Estimated by a model fitted to DFT

When a silicon–tellurium defect pair (SiN–TeN) in β-silicon nitride is calculated with ML-predicted HSE06, the complex binding energy (energy released on pairing) for (Si_N–Te_N)³⁺ formed from Si_N⁺ + Te_N²⁺ is -0.21 eV.
We ran estimated HSE06 on a calcium–carbon defect pair (Ca_Hf–C_i) in baddeleyite-type hafnium oxide and found that its complex binding energy (energy released on pairing) for neutral defects is 5.16 eV.
We ran ML-predicted HSE06 on interstitial Co next to interstitial Li in wurtzite AlN [P63mc] and found that its complex binding energy (energy released on pairing) for (Co_i–Li_i)⁻ formed from Co_i⁻ + Li_i⁺ + e⁻ is 1.22 eV.
When a carbon–nitrogen defect pair (C_i–N_i) in θ-alumina [C2/m] is calculated with estimated HSE06, the complex binding energy (energy released on pairing) for Fermi energy at the conduction band edge is -0.25 eV.
We ran estimated HSE06 on a carbon–carbon defect pair (CLa–CLa) in hexagonal lanthanum oxide and found that its complex binding energy (energy released on pairing) for (C_La–C_La)²⁺ formed from C_La⁺ + C_La⁺ is 1.2 eV.
When an arsenic–indium defect pair (AsO–InGa) in β-gallium oxide is calculated with ML-predicted HSE06, the complex binding energy (energy released on pairing) for (As_O–In_Ga)⁺ formed from As_O⁺ + In_Ga⁰ is -0.01 eV.
When Ca on Zr's site next to Re on Zr's site in ZrSiO4 [I41/amd] is calculated with estimated HSE06, the complex binding energy (energy released on pairing) for neutral defects is 6.15 eV.
We ran estimated HSE06 on a bismuth–phosphorus defect pair (BiC–PSi) in 4H-silicon carbide and found that its complex binding energy (energy released on pairing) for (Bi_C–P_Si)²⁺ formed from Bi_C⁺ + P_Si⁺ is -0.12 eV.
When a manganese–vacancy defect pair (MnIn–VIn) in monoclinic IGZO [P2/m] (an ordered alloy) is calculated with ML-estimated HSE06, the complex binding energy (energy released on pairing) for (Mn_In–V_In)²⁺ formed from Mn_In²⁺ + V_In⁰ is 0.51 eV.
When Si on B's site next to interstitial K in cubic BAs [F-43m] is calculated with ML-estimated HSE06, the complex binding energy (energy released on pairing) for (Si_B–K_i)²⁺ formed from Si_B⁺ + K_i⁺ is -0.41 eV.
We ran ML-predicted HSE06 on a silver–gallium defect pair (AgSi–GaSi) in silicon-I and found that its complex binding energy (energy released on pairing) for (Ag_Si–Ga_Si)⁻ formed from Ag_Si⁰ + Ga_Si⁻ is 0.67 eV.
We ran ML-HSE06 on a chlorine–tin defect pair (ClC–SnC) in cubic diamond (carbon) and found that its complex binding energy (energy released on pairing) for (Cl_C–Sn_C)⁻ formed from Cl_C⁻ + Sn_C⁰ is 2.49 eV.
We ran surrogate HSE06 on an oxygen–oxygen defect pair (OAs–OAs) in zinc-blende gallium arsenide [F-43m] and found that its complex binding energy (energy released on pairing) for (O_As–O_As)⁰ formed from O_As⁻ + O_As⁺ is 1.15 eV.
We ran ML-predicted HSE06 on an iron–vacancy defect pair (FeGa–VGa) in zinc-blende gallium phosphide and found that its complex binding energy (energy released on pairing) for Fermi energy at the valence band edge is 0.4 eV.
We ran ML-HSE06 on interstitial sodium adjacent to interstitial vanadium in alpha-quartz silica [P3221] and found that its complex binding energy (energy released on pairing) for (Na_i–vanadium_i)⁺ formed from Na_i⁺ + vanadium_i⁰ is 0.45 eV.
We ran ML-HSE06 on a rhenium–sulfur defect pair (ReSi–SO) in tetragonal hafnium silicate [I41/amd] and found that its complex binding energy (energy released on pairing) for (Re_Si–S_O)⁻ formed from Re_Si⁻ + S_O⁰ is 1.01 eV.
We ran surrogate HSE06 on an iron–molybdenum defect pair (FeGa–MoGa) in wurtzite gallium nitride [P63mc] and found that its complex binding energy (energy released on pairing) for (Fe_Ga–Mo_Ga)³⁺ formed from Fe_Ga⁰ + Mo_Ga³⁺ is -0.05 eV.
We ran ML-HSE06 on a phosphorus–vacancy defect pair (PO–VY) in bixbyite yttrium oxide and found that its complex binding energy (energy released on pairing) for (P_O–V_Y)²⁺ formed from P_O⁵⁺ + V_Y³⁻ is 6.21 eV.
When a vacancy–fluorine defect pair (V_Zr–F_i) in monoclinic zirconia is calculated with ML-estimated HSE06, the complex binding energy (energy released on pairing) for (V_Zr–F_i)⁵⁻ formed from V_Zr⁴⁻ + F_i⁻ is 0.09 eV.
When a magnesium–phosphorus defect pair (MgTi–PTi) in rutile titanium dioxide is calculated with estimated HSE06, the complex binding energy (energy released on pairing) for (Mg_Ti–P_Ti)⁻ formed from Mg_Ti²⁻ + P_Ti⁺ is 0.29 eV.
When an aluminum–iodine defect pair (AlHf–IO) in monoclinic ordered Hf0.5Zr0.5O2 [Pc] (an ordered alloy) is calculated with ML-HSE06, the complex binding energy (energy released on pairing) for neutral defects is 5.59 eV.
We ran ML-estimated HSE06 on a vacancy–iron defect pair (V_Zn–Fe_i) in wurtzite zinc oxide and found that its complex binding energy (energy released on pairing) for (V_Zn–Fe_i)²⁺ formed from V_Zn⁰ + Fe_i²⁺ is 3.6 eV.
When a boron–beryllium defect pair (BSc–BeSc) in cubic scandium oxide [Ia-3] is calculated with ML-HSE06, the complex binding energy (energy released on pairing) for (B_Sc–Be_Sc)⁺ formed from B_Sc⁰ + Be_Sc⁺ is 1.19 eV.
When an iron–hydrogen defect pair (Fe_i–H_i) in diamond-cubic germanium is calculated with estimated HSE06, the complex binding energy (energy released on pairing) for (Fe_i–H_i)⁰ formed from Fe_i⁺ + H_i⁻ is 1.2 eV.